Estimated by a model fitted to DFT

Formula; Case; Theory; Remark; ε(-1/-2) − E_v [eV]
monoclinic hafnium dioxide; Br_{O}–Re_{Hf} complex; ML-estimated HSE06; shallow levels aren't counted; 5.2